Estimates, from a fitted model

Columns: ML-estimated characteristic Debye temperature [K]; ML-estimated melting point [K]; ML-estimated heat of formation [eV per atom]; ML-estimated linear thermal expansion coefficient [10⁻⁶/K]
Na2KAs is 270 950 -0.53 34.1
Nd2Mg0.64Pd2.36 is 190 1300 -0.80 14.8
TbFe2Si2 is 420 1800 -0.61 10.9
Zn4Rb2S5 is 260 1400 -1.17 18.8
Li2Co3B is 430 1200 -0.15 15.3
BaSi12Pd4 is 380 1300 -0.34 10.5
BiGdK2 is 150 1100 -0.47 30.5
Se2SbF is 170 630 -0.79 23.3
AgEuGe is 220 1300 -0.58 16.9
Ga2Co is 410 1100 -0.26 14.1
Co5Ga4Ti2La2 is 340 1400 -0.47 11.4
MoTiCoNb is 430 1900 -0.23 7.5
PNi2Ga is 360 1200 -0.53 13.1
CuWAlO is 360 1600 -0.92 9.3
Ni3HfSi is 380 1700 -0.70 10.1
DyB2Os2 is 330 2400 -0.47 5.9